Estimates, from a fitted model

# ML-estimated maximum zone-centre phonon frequency [cm⁻¹]
KV4Hg3P2O17: 1200
NITe: 890
CsSr(NO2)3: 1500
Tl2PdBr4: 230
Dy4Ti(TeO)4: 540
K2AgAlCl6: 430
K2PtAs2: 300
NaP2O4: 1200
GeSiO4: 1100
Mg2FeF6: 550
NiAl2S4: 520
Sr3Al3Ga5As6P4: 420
HoCuO3: 660
Ni2P3RuO6: 970
Si0.948Al0.064O1.9S0.1H0.018: 1300
Co2SP2Se5: 540
Sr2Na0.7Li0.3ClO6: 970
PbMgF4: 480
Sr2MgMoSe6: 330
CsBr0.48F0.52: 150
PrAl3B4O12: 1400
Eu2N0.8C0.2Br: 360
Ce0.8Bi0.2O1.9: 600
Sm0.4La2.6WCl3O6 (No. 176): 780